Surrogate-model predictions

Q: What does surrogate HSE06 give for P_int with charge +1 in polar orthorhombic HfO2?
A: The activation energy for migration is 1.11 eV.

Task: estimate the estimated HSE06 result for interstitial Au atoms in the -1 charge state in SiC (3C).
Answer: migration barrier 1.94 eV

Task: estimate the surrogate r2SCAN result for Ba_Si with a neighbouring V_Si, q = -4 in Si (diamond-cubic).
Answer: migration barrier 2.78 eV

Q: What does ML-predicted HSE06 give for Zn_Zr–V_Zr pair, q = -6 in ZrO2 (P21/c) (monoclinic)?
A: The kinetic barrier to long-range diffusion is 2.15 eV.

Q: What does ML-predicted r2SCAN give for vacancy-assisted P on O sites (with V_O) with charge +3 in Al2O3 (C2/m) (θ-phase)?
A: The migration enthalpy is 2.45 eV.

Q: What does ML-r2SCAN give for the +4 state of interstitially diffusing Hf in GaSb (zinc-blende)?
A: The energy barrier for diffusion (excluding formation) is 1.66 eV.

Task: estimate the surrogate r2SCAN result for interstitial Hf atoms in the 0 charge state in Cu2O (Pn-3m) (cuprite).
Answer: migration barrier 0.86 eV

Q: What does ML-predicted HSE06 give for the +1 state of diffusing In interstitials in zinc-blende ZnTe?
A: The kinetic barrier to long-range diffusion is 0.97 eV.

Q: What does ML-r2SCAN give for F_Co + V_Co complex in CoSi2 (Fm-3m) (fluorite-type)?
A: The activation energy for migration is 2.66 eV.

Q: What does ML-predicted r2SCAN give for the Ge interstitial carrying total charge 0 in YF3 (orthorhombic)?
A: The long-range migration barrier is 0.73 eV.

Task: estimate the ML-r2SCAN result for copper migration by the vacancy mechanism in TiC (Fm-3m) (rock-salt, on C's site, paired with a vacancy of C).
Answer: migration barrier 4.34 eV

Q: What does estimated r2SCAN give for Ta_i [+3] in hexagonal La2O3?
A: The long-range migration barrier is 1.73 eV.

Task: estimate the surrogate r2SCAN result for P migration by the vacancy mechanism in TaC (Fm-3m) (rock-salt, on C's site, paired with a vacancy of C).
Answer: migration enthalpy 3.75 eV

Task: estimate the ML-HSE06 result for Zr_Y–V_Y pair in charge state -2 in YOF (rhombohedral).
Answer: activation energy for migration 3.09 eV

Task: estimate the ML-r2SCAN result for Te on the N site paired with a N vacancy in rock-salt ZrN.
Answer: hopping barrier for long-range diffusion 4.25 eV

Q: What does ML-estimated r2SCAN give for the +5 state of the Sb interstitial in hafnon, HfSiO4?
A: The migration barrier is 1.93 eV.

Q: What does ML-predicted r2SCAN give for Na(i) carrying total charge +1 in Y2O3 (bixbyite)?
A: The migration barrier is 1.43 eV.

Task: estimate the estimated r2SCAN result for interstitial W atoms in charge state +3 in garnet Y3Al5O12.
Answer: migration barrier 1.56 eV

Task: estimate the ML-predicted r2SCAN result for mobile interstitial Bi with charge +1 in AlN (P63mc) (wurtzite).
Answer: activation energy for migration 1.2 eV

Task: estimate the ML-r2SCAN result for migration of interstitial gold in GaN (P63mc) (wurtzite, charge -1).
Answer: kinetic barrier to long-range diffusion 0.72 eV

Task: estimate the ML-estimated r2SCAN result for mobile interstitial Zr, q = 0 in WSe2 (P63/mmc) (bulk 2H).
Answer: diffusion barrier 1.67 eV

Q: What does ML-predicted HSE06 give for C_i with charge 0 in orthorhombic Si2N2O?
A: The migration energy is 2.02 eV.

Q: What does estimated r2SCAN give for Co on interstitial sites carrying total charge +3 in ZnS (F-43m) (zinc-blende)?
A: The activation energy for migration is 1.09 eV.

Q: What does estimated r2SCAN give for Be_int^+2 in AlAs (F-43m) (zinc-blende)?
A: The long-range migration barrier is 0.49 eV.

Task: estimate the estimated r2SCAN result for substitutional O on the Si sublattice diffusing with a Si vacancy in C54 TiSi2.
Answer: hopping barrier for long-range diffusion 1.11 eV

Q: What does ML-r2SCAN give for As_i carrying total charge +1 in SrTiO3 (I4/mcm) (tetragonal)?
A: The migration energy is 1.05 eV.

Task: estimate the ML-estimated HSE06 result for Cr_int with charge +2 in fluorite CaF2.
Answer: energy barrier for diffusion (excluding formation) 1.86 eV

Task: estimate the estimated r2SCAN result for Nb_int^+3 in rutile GeO2.
Answer: kinetic barrier to long-range diffusion 2 eV

Q: What does estimated r2SCAN give for migration of interstitial Pt in Ga2O3 (C2/m) (β-phase, charge +4)?
A: The migration barrier is 1.38 eV.

Task: estimate the estimated r2SCAN result for C_int with charge +4 in BeO (wurtzite).
Answer: hopping barrier for long-range diffusion 2.62 eV

Task: estimate the estimated r2SCAN result for C in interstitial configuration with charge +2 in SiO2 (P3221) (α-quartz).
Answer: rate-limiting migration barrier 1.25 eV

Task: estimate the estimated r2SCAN result for vacancy-mediated Ge diffusion in ZnO (P63mc) (wurtzite, on Zn's site, paired with a vacancy of Zn, charge 0).
Answer: long-range migration barrier 1.65 eV